Estimates, from a fitted model

Columns: ML-estimated indentation hardness [gigapascals]; ML-estimated melting point [K]; ML-estimated formation enthalpy [eV/atom]; ML-estimated rigidity modulus [gigapascals]; ML-estimated highest zone-centre phonon frequency [cm⁻¹]
dysprosium thulium carbide Dy2TmC4, 8 2172 -0.49 72 1144
CeHfTaVC4 (Fm-3m, cubic), 21 2749 -0.72 130 789
europium gadolinium potassium sulfide EuGdKS3, 1.9 1746 -2.21 26 272
O6Pr, 2.7 672 -1.20 15 1216
titanium hafnium carbide Ti0.23Hf0.77C, 29 3792 -1.05 190 627
MnHS2, 2.0 915 -0.61 19 1755
In-Ni compound In5Ni6 (C2/c, monoclinic), 5.3 1215 -0.23 52 260
chromium trisulfide (Ama2, orthorhombic), 4.4 1059 -0.62 33 512